Task: estimate the ML-r2SCAN result for a (100)-oriented surface of HfMoMn (space group Imma).
Answer: surface energy 2.55 J/m²

Task: estimate the ML-r2SCAN result for layered perovskite K₂NiF₄.
Answer: hole mass 16.4 m_e

Q: What does ML-r2SCAN with HSE06's shift give for amorphous Mn54Ca29Al11B6 oxynitride with 68% N (remark: a learned potential made the glass; this method failed a lab check)?
A: The estimated Tauc gap is 2.92 eV.

Task: estimate the ML-r2SCAN result for Li2Sc2W3SeO16 (space group C2/m).
Answer: bulk modulus 113 GPa